{"compound": "Sn–Ge–Si–Te glass (22 at.% Sn, 16 at.% Ge, 9 at.% Si and 53 at.% Te)", "method": "ML-r2SCAN with HSE06's shift", "remark": "a learned potential made the glass; this method failed a lab check", "estimated Tauc gap [eV]": 0.5}
{"compound": "orthorhombic CdBe3Se4", "space_group": "Amm2, orthorhombic", "method": "ML-r2SCAN and r2SCAN+rVV10", "low-frequency dielectric constant": 8}
{"compound": "amorphous Al2O3 with a Be3W overlayer, with 7 O/nm² at the interface", "method": "ML-DFT (r2SCAN)", "remark": "a learned potential made the glass; this method failed a lab check", "WF_eff [eV]": 4.0}
{"compound": "tetragonal LaCoGeSi2", "space_group": "I4mm, tetragonal", "method": "ML-DFT (r2SCAN)", "incompressibility [GPa]": 113}